Machine-learning estimates, not calculations

1. Zr(0001)–LaAlO3(11−20) (rhombohedral perovskite type) interface: ML-estimated r2SCAN+rVV10 (remark: this method failed a lab check: a work of adhesion's change between two substrates) ideal work of separation (W_sep) 2.3 J m-2
2. L21 Co2FeAl(111) on top of tetragonal BaO2(110): ML-estimated r2SCAN+rVV10 (remark: this method failed a lab check: work of separation) separation work 2.9 J m-2